Machine-learned estimates follow: all values approximate what the named method would give, and none is a calculation or measurement. Some random noise has been added.

Result for the Sc–Au complex ($\mathrm{Sc_{Ge}}$–$\mathrm{Au_{Si}}$) in zinc-blende Si$_{0.5}$Ge$_{0.5}$ (an ordered alloy), surrogate hybrid DFT (HSE06) level, binding energy (positive if they attract) (between neutral defects): 1.1 eV.
Here the neutral-interstitial binding energy for a vacancy with four S on neighbouring lattice sites in diamond-cubic Ge with the vanadium interstitial attached is given by surrogate hybrid DFT (HSE06) as about 2.5 eV.
Surrogate hybrid DFT (HSE06) | the Hf_Ge–In_Si pair in zinc-blende Si0.5Ge0.5 (F-43m, No. 216, ordered alloy structure) | E_bind for neutral defects (isolated defects minus complex) | -0.4 eV
The value we adopt for the surrogate hybrid DFT (HSE06) association energy (isolated defects minus complex) for neutral defects of a defect pair of Li replacing Si and Ru replacing Ge in zinc-blende Si0.5Ge0.5 (F-43m, cubic, alloy in an ordered configuration) is about 1.50 eV.
What does surrogate hybrid DFT (HSE06) give for the pair binding energy for neutral defects (> 0 is attractive) of the (Auᵢ + Sb(Si)) complex in zinc blende Si₀.₅Ge₀.₅ (ordered alloy)? 0.4 eV.
The interstitial binding energy (relative to the existing neutral cluster and a distant neutral interstitial, positive if bound) for the complex formed when an interstitial fluorine atom joins a single Mg4V defect in silicon-I, according to surrogate hybrid DFT (HSE06), is about 4.7 eV.
Here the binding energy Eb for neutral pair from neutral constituents (positive = bound) for Nb on Si's site next to interstitial S in diamond cubic Si (Fd-3m) is given by surrogate hybrid DFT (HSE06) as 2.8 eV.
Evaluating the cluster binding energy (isolated neutral vacancy and dopants minus the neutral cluster) for a vacant site bordered by two P and one Zn in substitutional positions in diamond-cubic germanium (Fd3̄m) with surrogate hybrid DFT (HSE06) gives 3.6 eV.
In the case of a vacancy of Ge next to Zr on Ge's site in zinc-blende SiGe (F-43m, an ordered alloy), the E_b (neutral pair from neutral constituents, energy cost of separating the pair) from surrogate hybrid DFT (HSE06) is 2.8 eV.
Estimated binding energy (positive if they attract) (between neutral defects) for a vacancy of Si next to S on Ge's site in zinc-blende SiGe (F-43m, an ordered alloy) (surrogate hybrid DFT (HSE06)): 2.5 eV.
The association energy for neutral defects (positive = bound) that surrogate hybrid DFT (HSE06) assigns to a Si monovacancy adjacent to the Zn interstitial in zinc-blende Si0.5Ge0.5 (alloy with ordered site occupancy) is 4.12 eV.
According to surrogate hybrid DFT (HSE06), the association energy for neutral pair from neutral constituents (positive if bound) for a defect pair of ruthenium replacing silicon and boron replacing germanium in zinc-blende Si0.5Ge0.5 (F-43m, No. 216, chemically ordered alloy) equals 0.3 eV.
The surrogate hybrid DFT (HSE06) data give the E_b (neutral pair from neutral constituents, energy cost of separating the pair) for a calcium-for-silicon substitution neighboring interstitial gold (Ca(Si)–Auᵢ) in zinc-blende Si₀.₅Ge₀.₅ (alloy in an ordered configuration) as 2.58 eV.
Note on Be on Si's site next to vanadium on Si's site in diamond cubic Si (Fd-3m): binding energy (positive if they attract) (between neutral defects) with surrogate hybrid DFT (HSE06) is about 1.5 eV.
Turning to the complex formed by a vanadium-on-Si substitution and a Nb-on-Ge substitution in zinc-blende SiGe (an ordered alloy), the surrogate hybrid DFT (HSE06) complex binding energy (positive means attraction) for neutral pair from neutral constituents amounts to 1.1 eV.
For the total binding energy (fully separated minus clustered, neutral charge states throughout) for a vacancy whose nearest neighbours include three Sb and one Mg in diamond cubic Si (Fd-3m), the surrogate hybrid DFT (HSE06) value is 7.0 eV.
Property: interstitial trapping energy; system: the defect in diamond cubic silicon made by adding an interstitial silver atom to a complex of one vacancy and four Bi on adjoining lattice sites (remark: all defects neutral); surrogate hybrid DFT (HSE06) value: 0.6 eV.
Method: surrogate hybrid DFT (HSE06); property: E_bind (energy released on pairing) for neutral defects; structure: Li_Si–B_Si in zinc-blende Si0.5Ge0.5 (an ordered alloy); value: 0.9 eV.
